Formula & Space group & Case & Method & Remark & Result \\
\hline
cubic YB6(110)/rhombohedral KErTe2(0001) stack & - & - & ML-r²SCAN+rVV10 & this method failed a lab check & work of separation W_sep 0.49 J/m² \\
triclinic tungstia & P-1 & N(O) defect, under the most favorable growth conditions for the defect & ML-r²SCAN with HSE06 band edges & further charges may be stable & formation energy ΔEf with the Fermi level at the center of the bandgap 3.06 eV \\
Ge with a HfxTi1−xO2 (x = 0.9) overlayer & - & - & ML-r²SCAN with hybrid band edges & a learned potential made the glass; this method failed a lab check & electron barrier height 2.30 eV \\
triclinic SnV2P4O14 & P1 & - & ML-HSE06, on the structure from r²SCAN & - & high-frequency dielectric constant 3.15 \\
InGa2Si2AgP6 & Pc & - & ML-r²SCAN+rVV10 & - & predicted band gap 1.42 eV \\
orthorhombic As8S9O3 & Pmmm & - & ML-r²SCAN & - & valence-band hole effective mass 1.38 m₀ \\
GaN with a Nb0.6Ta0.4O2.5 overlayer & - & - & ML-r²SCAN with hybrid band edges & a learned potential made the glass; this method failed a lab check & electron barrier height 0.85 eV \\
hexagonal titanium & P63/mmc & ruthenium dissolved at low concentration & ML-r²SCAN & - & solution energy referenced to the solute's elemental chemical potential -0.23 eV \\
trigonal lithium hexafluorogermanate & P321 & - & ML-HSE06 & - & high-frequency dielectric constant 2.01 \\
tetragonal Os2GaNb3Mn3Sm & P4/mmm & - & ML-r²SCAN & - & bulk modulus B 139 GPa \\
Cu-H glass (48 at.% H, balance Cu, 2.115 g/cc) & - & - & ML-r²SCAN+rVV10 & a learned potential made the glass & energy of formation 0.21 eV atom⁻¹ \\
tetragonal AlSr3Te4Br & I4/mcm & Va(Br)⁰ defect, Br-rich regime & ML-r²SCAN+rVV10 & - & E_form 4.07 eV \\
monoclinic AlMgF5 & C2/c & - & ML-HSE06 & - & predicted band gap 9.71 eV \\
monoclinic MnCeRa2O6 & C2/m & - & ML-r²SCAN+U & - & valence-band hole effective mass 2.68 m₀ \\
monoclinic C20H16F2Ge & Cc & - & ML-r²SCAN+rVV10 & - & me* 5.9 m₀ \\
hexagonal Cr3CsS3 (0001) & P63/m & - & ML-r²SCAN+rVV10 & - & ionization potential (IP) 2.89 eV \\
niobium boron silicon oxide glass (B/(Nb+B+Si) = 0.27, Si/(Nb+B+Si) = 0.13) & - & - & ML-r²SCAN with HSE06's shift & a learned potential made the glass; this method failed a lab check & predicted Tauc gap 4.33 eV \\
interface between Pt3Sn(111) and α-silicon nitride-structured Si3N4(0001) & - & - & ML-r²SCAN+rVV10 & this method failed a lab check & work of separation W_sep 2.03 J/m² \\
sulvanite-type copper vanadium selenide & - & F(Se) defect & ML-HSE06 & further charges may be stable & transition level ε(0/1-) measured from the VBM 1.05 eV \\
amorphous Mo64Nb20Ba9Si7 oxide & - & - & ML-r²SCAN+rVV10 & a learned potential made the glass & dens. 4.48 g/cm^3 \\
monoclinic Ti3Ag5As5Pd2O25 & Pm & - & ML-r²SCAN & - & predicted band gap 0.90 eV \\
orthorhombic Ni2RuB3 (111) & Cmcm & - & ML-r²SCAN & - & work function 5.11 eV \\
hexagonal LaSeF(10-10) grown on hexagonal ZnO(10-10) & - & - & ML-r²SCAN+rVV10 with HSE06 band edges & - & valence band offset Ev(film) − Ev(substrate) 1.21 eV \\
FrKU3Te4O18 & P-1 & - & ML-r²SCAN & - & static dielectric constant ε0 14.2 \\
Si-Se-Te-In glass (23 at.% Se, 23 at.% Te and 6 at.% In, balance Si) & - & - & ML-r²SCAN & a learned potential made the glass & ε(0) 11.7 \\
orthorhombic Ga3B7MoO17 & Pmmm & at a temperature of 300 K & ML-r²SCAN+U & - & lattice contribution to thermal conductivity in the isotopically pure limit 15.8 W m-1 K-1 \\
trigonal BeTlCsCl6 & P312 & - & ML-r²SCAN+rVV10 & - & me* 1.33 m₀ \\
Ca3(BO3)2 & P-1 & Ca on B's site & ML-DD-RSH-CAM & further charges may be stable & transition level ε(1+/0) measured from the VBM 2.33 eV \\
tetragonal OsLaGe3 (110) & I4mm & - & ML-r²SCAN & - & surface energy γ 1.32 J/m² \\
KNa2Pb3Mg3Cr3Se12 & P2/m & - & ML-r²SCAN & without LO-TO splitting & highest Γ-point phonon frequency 275 cm-1 \\
Fdd2 Ba3P4(010) on I4/mmm Ca4P2O(001) & - & - & ML-r²SCAN+rVV10 with HSE06 band edges & - & valence band offset Ev(film) − Ev(substrate) 0.25 eV \\
monoclinic Cu7Al3 & C2/m & - & ML-r²SCAN & - & modulus of rigidity (G) 51 GPa \\